Estimates from a network trained on simulations (not calculations)

Crystal & Space group & Method & Poisson ratio \\
\hline
Ti2O3Ca6 & #51 & ML-r2SCAN & 0.247 \\
NpNbO4 & #65 & ML-r2SCAN+U & 0.330 \\
Al2Pd4LuLa & #166 & ML-r2SCAN & 0.352 \\
Co2Gd3 & #14 & ML-r2SCAN & 0.345 \\
C4H7ClI2Na2O4S & Imma & ML-r2SCAN+rVV10 & 0.297 \\
NiRhZn & F-43m & ML-r2SCAN & 0.346 \\
FeHfGe4 & #160 & ML-r2SCAN & 0.244 \\
RuPt3Ba2O12 & #166 & ML-r2SCAN & 0.291 \\
Sn2Ru3Mg & #164 & ML-r2SCAN & 0.276 \\
In3Pd2ScCo2 & #38 & ML-r2SCAN & 0.314 \\
MoTaTe4 & #31 & ML-r2SCAN & 0.254 \\
Bi2CaBaF14 & #19 & ML-r2SCAN+rVV10 & 0.290 \\
ZrU2Rb2S6 & #12 & ML-r2SCAN+rVV10 & 0.266 \\
Zn4Pt2La & #136 & ML-r2SCAN & 0.389 \\
AgInIr & #129 & ML-r2SCAN & 0.360 \\
W8Pt6Ni8Co6Mn & #25 & ML-r2SCAN & 0.307 \\